Rough figures, taken from calculations and perturbed at random.

For a film of Ru (0001) on rutile-structured IrO₂ (110) (remark: this method failed its lab check), approximate r2SCAN+rVV10 gives the interfacial work of separation as 2.70 J m-2.
When C2/c Ta2O5(110) on Pnma Na2S5(001) is treated with approximate r2SCAN+rVV10, the interfacial work of separation is about 0.7 J m-2.
Estimated interfacial work of separation for NaBiO₃ (0001) with a Ti (101̄0) overlayer (remark: this method failed a lab check: work of separation) (approximate r2SCAN+rVV10): about 7.55 J m-2.
Q: What is the approximate r2SCAN+rVV10 interfacial work of separation for ScCl₃ (0001) with a CaMg₂Sb₂ (0001) overlayer? A: 0.2 J m-2.
Using approximate r2SCAN+rVV10, we find that the interfacial work of separation for a film of Sb (0001) on pseudobrookite-structured Ta₃N₅ (110) (remark: this method failed its lab check) is about 0.42 J m-2.
According to approximate r2SCAN+rVV10, the interfacial work of separation for rhombohedral Ga₂O₃ (0001) with a hexagonal CdS (0001)A overlayer equals 1.83 J m-2.
If you need the interfacial work of separation for hexagonal Si₃N₄ (0001) with an As (0001) overlayer (remark: this method failed a lab check: work of separation), approximate r2SCAN+rVV10 gives 1.24 J m-2.
The approximate r2SCAN+rVV10 prediction for the interfacial work of separation of a film of Pt₃Sn (111) on Zr-terminated orthorhombic perovskite-structured SrZrO₃ (010) (remark: this method failed a lab check: a work of adhesion's change between two substrates) is about 1.1 J m-2.
For a film of Ca (111) on TaN-terminated ε-Fe2N-structured Ta₂N (101̄1), we find the approximate r2SCAN+rVV10 interfacial work of separation to be about 1.40 J m-2.
As for a film of Al (111) on C49-structured HfSi₂ (111), the interfacial work of separation with approximate r2SCAN+rVV10 comes out at 1.4 J m-2.
The approximate r2SCAN+rVV10 prediction for the interfacial work of separation of InSb (110) with a Cr₃C₂ (001) overlayer (remark: this method failed a lab check: work of separation) is 1.8 J m-2.
Note on a film of Sn (100) on MnP-structured PtSi (111): interfacial work of separation with approximate r2SCAN+rVV10 is about 1.77 J m-2.
This section concerns CsHgF₃ (100) with a ZrSe₂ (0001) overlayer, whose interfacial work of separation in approximate r2SCAN+rVV10 is about 0.75 J m-2.
The approximate r2SCAN+rVV10 result for the interfacial work of separation of a film of Cd (0001) on wurtzite-structured GaN (101̄0) (remark: this method failed its lab check) is about 1.04 J m-2.
The interfacial work of separation that approximate r2SCAN+rVV10 assigns to P-1 HfZrO4(101) [baddeleyite (-101)] on P63mc ZnO(10-10) is 2.09 J m-2.
If approximate r2SCAN+rVV10 is used for TaS₃ (102̄) with a HfSiS (001) overlayer, the resulting interfacial work of separation is 0.68 J m-2.
According to approximate r2SCAN+rVV10, the interfacial work of separation for KNdTe₂ (101̄4) with a Cr₂AlC (0001) overlayer (remark: this method failed a lab check: work of separation) equals about 1.9 J m-2.
The approximate r2SCAN+rVV10 data give the interfacial work of separation for Cu₂SiSe₃ (010) with a Nb (110) overlayer (remark: this method failed a lab check: work of separation) as about 2.6 J m-2.
